In place of calculations or measurements, all entries below give a machine-learned model's estimate of what the named method would yield. Some random noise has been added.

Density functional theory with ML-predicted r2SCAN puts the relaxed work of adhesion for a film of Co(0001) on ZrO2(101) (tetragonal zirconia structure) with an amount of S equivalent to 2/3 ML at the interface (remark: not checked against measurements) at 0.1 J/m2.
For the relaxed film-substrate work of separation for a film of Ru(0001) on B-terminated ScB2(11-21) (aluminium diboride type) with O at a dose of 9.5e14 cm^-2 at the interface (remark: not checked against measurements), the ML-predicted r2SCAN value is 1.0 J/m2.
When the Pb(001)/TiO2-terminated SrTiO3(001) (cubic perovskite type) junction incorporating N impurities at 5.8e14 cm⁻² (remark: this method failed a lab check: a work of adhesion's change between two substrates) is treated with ML-predicted r²SCAN+rVV10, the work of separation is 0.7 J/m2.
The ML-predicted r2SCAN data give the interfacial work of separation for the Mg(0001)/MgO(001) (rock salt type) stack with 1.0e15 Al atoms per square centimetre between the layers (remark: not checked against measurements) as 0.47 J/m2.
ML-predicted r2SCAN predicts the interfacial work of separation for Ru(0001) on LaAlO3(10-14) (rhombohedral perovskite type) with Al at an areal density of 8.2 nm^-2 trapped beneath the film (remark: not checked against measurements) to be 1.6 J/m2.
